# Machine-learning estimates

Calculations on Na6Ca3MgTl3Cl17 (P21) with ML-r2SCAN+rVV10 yield a hole mass of 2.99 m_e. With ML-r2SCAN+rVV10, we obtain for (BF3)3(OF2)2 (I41cd) a hole mass of 27.1 m_e. Calculations on KNiIrCl6 (R3) with ML-r2SCAN+U+rVV10 yield a hole mass of 6.2 m_e. Calculations on LiInSnF6 (P-31c) with ML-DFT-r2SCAN yield a hole mass of 1.32 m_e. With ML-r2SCAN+rVV10, we obtain for In(SeH)Se (Pc) a hole mass of 0.96 m_e. Calculations on Zn4OS3 (Pc) with ML-r2SCAN+rVV10 yield a hole mass of 1.06 m_e. Calculations on K6Li2Hf3Mg3Se13 (C2/c) with ML-DFT-r2SCAN yield a hole mass of 1.09 m_e. Calculations on Te5H5N5O5 (C2/c) with ML-r2SCAN+rVV10 yield a hole mass of 0.93 m_e. Calculations on ordered K1.5Cs0.5MgH4 (P-3m1) with ML-DFT-r2SCAN yield a hole mass of 2.23 m_e. Calculations on KRhSe2 (R-3m) with ML-r2SCAN+rVV10, without spin-orbit coupling, averaged at 300 K, over all directions yield a mean hole mass of 1.41 mₑ. Calculations on AsP2Pb3C3O15 (P31) with ML-DFT-r2SCAN yield a hole mass of 5.6 m_e. Calculations on Ra3SrSn2O6 (P-3m1) with ML-DFT-r2SCAN yield a hole mass of 0.97 m_e. With ML-r2SCAN+rVV10, we obtain for ScBi3Te9As4 (C2) a hole mass of 0.48 m_e. Calculations on SrCuScTe3 (P21/m) with ML-r2SCAN+rVV10 yield a hole mass of 0.51 m_e. With ML-r2SCAN+U, we obtain for Sr3TbMo2O6 (C2/m) a hole mass of 2.97 m_e. With ML-DFT-r2SCAN, we obtain for Rb6OSeF2 (R-3) a hole mass of 8.4 m_e. Calculations on C18H15Cl2NO3 (P-1) with ML-r2SCAN+rVV10 yield a hole mass of 10.4 m_e. Calculations on BaAl2TeO6 (P-1) with ML-DFT-r2SCAN yield a hole mass of 4.6 m_e. Calculations on GeV3O9 (P4212) with ML-r2SCAN+U yield a hole mass of 14.1 m_e. Calculations on Na2Ga2Te3 (P1) with ML-r2SCAN+rVV10 yield a hole mass of 0.77 m_e. Calculations on VSi2O6 (P-1) with ML-r2SCAN+U yield a hole mass of 10.8 m_e. Calculations on Sr3ZrSiPbO9 (P-3m1) with ML-DFT-r2SCAN yield a hole mass of 2.04 m_e. Calculations on C12H14N2O2S4 (P21/c) with ML-r2SCAN+rVV10 yield a hole mass of 6.1 m_e. Calculations on RbGdZnSe3 (Cmcm) with ML-r2SCAN+rVV10 yield a hole mass of 0.80 m_e.